## Tb₂NBr₃ (C2/m, #12)
ML-r2SCAN meta-GGA results
mean linear CTE at 300 K: 15.0 ppm/°C

## ZnCo₃ (Pm3̄m, #221)
ML-r2SCAN meta-GGA results
mean linear CTE at 300 K: 12.9 ppm/°C

## GaCo3ReAg2 (C222)
ML-r²SCAN, quasi-harmonic to first order results
mean linear thermal expansion coefficient at 300 K from r2SCAN: 14.1 ppm/°C

## HgCu₂GeS₄ (I4̄, #82)
ML-r2SCAN meta-GGA results
mean linear CTE at 300 K: 10.5 ppm/°C

## Ta₄Ti₂Ba₇O₂₁ (R3̄m, #166)
ML-r²SCAN, quasi-harmonic to first order results
mean linear thermal expansion coefficient at 300 K from r2SCAN: 11.2 ppm/°C

## ZnTi4N3 (P63/mmc)
ML-r²SCAN, quasi-harmonic to first order results
mean linear thermal expansion coefficient at 300 K from r2SCAN: 7.9 ppm/°C

## In₃SmB₂O₉ (Pnma, #62)
ML-r2SCAN meta-GGA results
mean linear CTE at 300 K: 5.8 ppm/°C

## Zn₃Li₂K₆S₆O₂₆ (Cmmm, #65)
ML-r²SCAN, quasi-harmonic to first order results
mean linear thermal expansion coefficient at 300 K from r2SCAN: 20.0 ppm/°C

## ZnSi (P6₃/mmc, #194)
ML-r2SCAN meta-GGA results
mean linear CTE at 300 K: 17.6 ppm/°C

## SnSe (P4/nmm)
ML-r²SCAN+rVV10 results
mean linear CTE at 300 K: 17.7 ppm/°C

## Zn₂Gd₂O₅ (Pbcn, #60)
ML-r²SCAN, quasi-harmonic to first order results
mean linear thermal expansion coefficient at 300 K from r2SCAN: 7.6 ppm/°C

## Mg15Zn2Hg3Te20 (P-4m2)
ML-r²SCAN+rVV10, quasi-harmonic to first order results
mean linear thermal expansion coefficient at 300 K from r2SCAN: 4.9 ppm/°C

## HfInYS₄ (Cmcm, #63)
ML-r²SCAN, quasi-harmonic to first order results
mean linear thermal expansion coefficient at 300 K from r2SCAN: 12.8 ppm/°C

## InPdY (Pnma, #62)
ML-r²SCAN, quasi-harmonic to first order results
mean linear thermal expansion coefficient at 300 K from r2SCAN: 12.7 ppm/°C

## C₆H₇N₂NaO₆ (P1̄, #2)
ML-r2SCAN meta-GGA results
mean linear CTE at 300 K: 22.7 ppm/°C

## MoCr₂Sr₃O₉ (Fm3̄m, #225)
ML-r²SCAN, quasi-harmonic to first order results
mean linear thermal expansion coefficient at 300 K from r2SCAN: 8.6 ppm/°C